Estimated by a model fitted to DFT

When a pair made of Be in an interstitial position and Ag at the Si position in 3C-SiC is calculated with ML-HSE06 (remark: shallow levels aren't counted), the (0/1-) defect level above the top of the valence band is 1.27 eV.